MgCl2(0001) on top of InSb(100) was studied in ML-r²SCAN+rVV10 (remark: this method failed a lab check), where its W_sep equals 0.17 J/m^2. an ErS/In2AsP(001) Schottky contact was studied in ML-DFT (r2SCAN), where its interface energy E_int equals 0.11 J/m^2. LiBaCl3 [Pnma] was studied in ML-DFT (r2SCAN), where its bulk modulus equals 31.4 GPa. Within ML-r²SCAN+rVV10, a (1 2 0)-oriented InGe2As surface [No. 31] (from the bulk band edges) is found to have a VBM depth below vacuum of 4.67 eV. MoAlSi2 [No. 136] was studied in ML-DFT (r2SCAN), where its G-modulus equals 88 GPa. Within ML-DFT (r2SCAN), Ta3Cr4Cu2 [No. 24] is found to have a formation energy from the elements of 0.14 eV/atom. BaNiAlSi2 [P4/nmm] was studied in ML-DFT (r2SCAN), where its G-modulus equals 49 GPa. Within ML-r²SCAN+rVV10, bilayer PbBi2Se4 (remark: this method failed a lab check) is found to have a work of separation W_sep of 0.294 J/m^2. Within ML-DFT (r2SCAN), Ho2Zr2O5Se2 [I4/mmm] is found to have an effective mass of electrons of 0.79 m₀. Ir replacing O in NASICON-type SrZr4(PO4)6 was studied in ML-hybrid DFT (HSE06) (remark: further charges may be stable), where its E(0/-) - E_VBM equals 4.12 eV. Within ML-DFT (r2SCAN), Hf3MoAu4O16 [No. 152] is found to have a G-modulus of 62 GPa. Within ML-r²SCAN+rVV10, the TaC(100)/TiS3 monolayer junction is found to have a Wad (unrelaxed) of 0.99 J/m^2. Within ML-DFT (r2SCAN), Rb8Ba6Lu6SnTe7O42 [No. 148] is found to have a r2SCAN high-frequency relative permittivity of 3.83. Within ML-DFT-PBEsol, Cd4Nb14O23 [No. 65] is found to have a ρ(300 K) of 104 μΩ cm. Within ML-HSE06 + SOC, CdS1−xTex (x = 0.25)/In0.875Al0.125P0.6875Sb0.3125 grown on InAs(001) (remark: this method failed a lab check) is found to have a CBO (In0.875Al0.125P0.6875Sb0.3125 − CdS0.75Te0.25) of 0.15 eV. Within ML-r²SCAN+D3, amorphous Ga43Si9Se48 (remark: a learned potential made the glass) is found to have an energy of formation per atom of -0.51 eV/atom.